# Machine-learning estimates for materials that may not exist

Calculations on cubic La₂O₃(110) covered by NdOCl(001) with ML-r²SCAN+rVV10 (remark: this method failed a lab check) yield a work of separation (WoS) of 0.44 J/m².
Calculations on Ta(110) on a Pd₂Si(112̄1) (Fe2P type) substrate with ML-r²SCAN+rVV10 (remark: this method failed a lab check) yield an interfacial cleavage energy of 4.11 J/m².
With ML-DFT-r2SCAN, we obtain for Mg₆As₂PN in #225 an electron band mass of 0.272 m_e.
With ML-DFT-r2SCAN, we obtain for crystalline W₃MoN₄ on a SiO₂ substrate (remark: a learned potential made the glass) a rigid work of separation of 0.67 J/m².
Calculations on Cu in dilute solid solution in As in #64 with ML-r²SCAN+rVV10 yield a solution energy referenced to the solute's elemental chemical potential of 0.78 eV.
With ML-r²SCAN+rVV10 with HSE06 band edges, we obtain for SrTa₂O₆(101) covered by InS(101) a valence band discontinuity ΔE_v (positive if higher in InS) of 2.42 eV.
With ML-DFT-r2SCAN, we obtain for Pd2B on InGaAs2(110) an interface energy per unit area of 0.45 J/m².
With ML-r²SCAN+rVV10, we obtain for TlInCl2 in P4/mmm a heat of formation of -1.05 eV per atom.